Surrogate-model predictions

{"compound": "zinc-blende aluminum arsenide", "system": "Cd atom occupying an Al lattice site next to a vanadium interstitial defect", "method": "ML-hybrid DFT (HSE06)", "binding energy (positive if they attract) (between neutral defects) [eV]": 2.35}
{"compound": "wurtzite BeO", "system": "single Ta atom replacing Be in the first coordination shell of a single H interstitial", "method": "ML-predicted HSE06", "remark": "shallow levels aren't counted", "transition level above valence band (-1/-2) [eV]": 8.39}
{"compound": "diamond cubic Si", "space_group": "Fd-3m", "system": "Be_Si-Fe_i pair", "method": "ML-HSE06", "remark": "shallow levels aren't counted", "0/-1 level below the conduction band minimum [eV]": 0.78}
{"compound": "α-quartz SiO2", "system": "Cu at a site normally held by Si next to N at an interstitial site", "method": "ML-estimated HSE06", "remark": "shallow levels aren't counted", "transition level below conduction band (-3/-4) [eV]": 1.33}